Learned estimates of DFT results for real and hypothetical materials.

- Mg2BeSeS2 in Cmc21, interstitial H: an ML model of the study of a defect (r2SCAN+rVV10, against HSE06's band edges, with one trapped carrier's self-interaction removed) (remark: further charges may be stable) defect's formation energy in mid-gap, under the growth that favours it 1.93 eV
- NiCu4Ge in P4/nmm, #129, (102) slab: ML-PBEsol work function 4.78 eV
- CaCoZnGa2 in P4/mmm, #123, (001) slab: ML-r²SCAN surface energy 1.15 J/m²
- Cd2SePbO6 in P4_2/nmc, #137: ML-r2SCAN+U estimated band gap 2.54 eV
- monolayer HfS2 on Ni(111): ML-r2SCAN+rVV10 with HSE06 band edges (remark: this method failed a lab check) electron barrier 0.36 eV
- Be2AlCuPbS5 in P4: ML-HSEsol static dielectric constant 15.6
- Mg2In2O5 in Pbam, (130) surface, from the bulk band edges: ML-r2SCAN+U ionization energy 5.97 eV
- amorphous Si84Sr16 oxide: ML-HSE06 (remark: a learned potential made the glass) estimated gap with tail states 5.47 eV